Surrogate-model predictions

estimated r2SCAN predicts that Mn migration by the vacancy mechanism in SiC in F-43m (3C, on Si's site, paired with a vacancy of Si, charge -1) has a long-range migration barrier of 4.42 eV.
estimated r2SCAN gives Sn_i, q = +2 in monoclinic ZrO2 a migration barrier of 2.46 eV.